Surrogate-model predictions

1. monoclinic Ta6S(001)/α-Pt2Si(101) junction: ML-estimated r²SCAN+rVV10 ideal work of separation 4.2 J/m2
2. cubic CoSi2(110)/hexagonal ZnO(11-20) junction: ML-estimated r²SCAN+rVV10 (remark: this method failed a lab check: work of separation) ideal work of separation 2.03 J/m2
3. I41/a BaWO4(001) on R-3c Fe2O3(10-11): ML-estimated r²SCAN+rVV10 ideal work of separation 0.95 J/m2
4. trigonal HfTe2(0001)/tetragonal Hf2Si(001) junction: ML-estimated r²SCAN+rVV10 ideal work of separation 1.8 J/m2
5. C40 NbGe2(10-10)/α-Pa(101) junction: ML-estimated r²SCAN+rVV10 ideal work of separation 3.53 J/m2
6. tetragonal PbTiO3(100)/trigonal SrMg2Sb2(0001) junction: ML-estimated r²SCAN+rVV10 ideal work of separation 1.36 J/m2
7. hexagonal YCuO2(11-20)/cubic PrN(100) junction: ML-estimated r²SCAN+rVV10 ideal work of separation 0.96 J/m2
8. hexagonal MoS2(0001)/tetragonal CuBSe2(101) junction: ML-estimated r²SCAN+rVV10 ideal work of separation 0.41 J/m2
9. CsCl-type PrHg(110)/hexagonal Mo2GaC(0001) junction: ML-estimated r²SCAN+rVV10 ideal work of separation 3.19 J/m2
10. rhombohedral CaCN2(11-20)/zircon-type TbAsO4(100) junction: ML-estimated r²SCAN+rVV10 ideal work of separation 0.91 J/m2
11. fcc Cu(100)/cubic NdB6(111) junction: ML-estimated r²SCAN+rVV10 ideal work of separation 2.28 J/m2
12. tetragonal MoO2(001)/tetragonal Zr3GeO8(001) junction: ML-estimated r²SCAN+rVV10 (remark: this method failed a lab check: work of separation) ideal work of separation 2.73 J/m2
13. tetragonal W5Si3(110)/hexagonal LiPd(0001) junction: ML-estimated r²SCAN+rVV10 ideal work of separation 3.71 J/m2
14. cubic YIr2(100)/cubic TiRu(111) junction: ML-estimated r²SCAN+rVV10 ideal work of separation 4.1 J/m2
15. hexagonal YGa2(10-11)/cubic InSb(110) junction: ML-estimated r²SCAN+rVV10 (remark: this method failed a lab check: work of separation) ideal work of separation 1.14 J/m2
16. Pnma PtSi(011) on P-6m2 MoP(10-11): ML-estimated r²SCAN+rVV10 ideal work of separation 2.78 J/m2
17. cubic ZrN(100)/rhombohedral BaSnF6(10-10) junction: ML-estimated r²SCAN+rVV10 (remark: this method failed a lab check: work of separation) ideal work of separation 1.46 J/m2
18. bcc Cs(110)/fluorite ThO2(110) junction: ML-estimated r²SCAN+rVV10 (remark: this method failed a lab check: work of separation) ideal work of separation 0.43 J/m2
19. fcc Au(100)/hexagonal Re(10-10) junction: ML-estimated r²SCAN+rVV10 ideal work of separation 3.39 J/m2
20. orthorhombic Cu3Ge(100)/rhombohedral LaAlO3(0001) junction: ML-estimated r²SCAN+rVV10 (remark: this method failed a lab check: work of separation) ideal work of separation 0.83 J/m2
21. tetragonal CdSnAs2(101)/hexagonal InGaO3(10-10) junction: ML-estimated r²SCAN+rVV10 ideal work of separation 0.54 J/m2
22. Pm-3m HoTl(100) on Pm-3m LaPd3(100): ML-estimated r²SCAN+rVV10 ideal work of separation 3.64 J/m2
23. trigonal BaMg2Bi2(10-11)/cubic Ag2O(100) junction: ML-estimated r²SCAN+rVV10 ideal work of separation 2.01 J/m2
24. 413 MAX phase AlTi4N3(0001)/rhombohedral CaGa2As2(10-14) junction: ML-estimated r²SCAN+rVV10 (remark: this method failed a lab check: work of separation) ideal work of separation 2.55 J/m2